Crystal & Space group & Case & Functional & Remark & Result \\
\hline
tetragonal ScPaV$_2$O$_8$ (scandium protactinium vanadium oxide) & I4mm, no. 107 & (001) surface, from the bulk band edges & ML-HSE06 & - & ionization potential (IP) 6.70 eV \\
TiC(100)/ZrNCl monolayer contact & - & - & ML-r²SCAN+rVV10 & - & rigid work of separation 0.37 J/m^2 \\
tetragonal ScZr$_2$Mn intermetallic & I4/mmm, no. 139 & - & ML-PBEsol & - & ρ(300 K) 91 μΩ-cm \\
AlSb(001) contacted by TaNi$_3$ & - & - & ML-r²SCAN with HSE06 band edges & this method failed a lab check & n-type SBH 1.05 eV \\
I-42m Zr3GeO8(001) on I-4 ZnAl2Se4(001), fit 4 & - & - & ML-r²SCAN+rVV10 with HSE06 band edges & - & VBO (Zr$_3$GeO$_8$ relative to ZnAl$_2$Se$_4$) -3.02 eV \\
bilayer BaPSe3 & - & - & ML-r²SCAN+rVV10 & this method failed a lab check & work of separation W$_{sep}$ 0.252 J/m^2 \\
triclinic C$_{18}$H$_{20}$O & P$\bar{1}$, no. 2 & - & ML-r²SCAN+rVV10 & - & heat of formation -0.09 eV per atom \\
FeSiTeO4 & Pcca & - & ML-r²SCAN+U and PBEsol+U & - & static dielectric constant κ 10.1 \\
monoclinic RuMnLaSrO$_6$ & Pc, no. 7 & for T = 300 K & ML-r²SCAN+U & - & lattice thermal conductivity without isotope scattering 2.99 W/m·K \\
triclinic Dy$_2$Ca$_3$Ba$_3$C$_6$O$_{21}$ & P$\bar{1}$, no. 2 & for T = 300 K & ML-r²SCAN & - & lattice thermal conductivity without isotope scattering 1.24 W/m·K \\
hexagonal Sr$_{10}$O$_{25}$P$_6$ & P$\bar{6}$, no. 174 & - & ML-HSE06 & - & predicted band gap 4.15 eV \\
rhombohedral La$_2$NbO$_4$ (lanthanum niobium oxide) & R$\bar{3}$m, no. 166 & - & ML-r²SCAN+U & - & heat of formation -3.22 eV per atom \\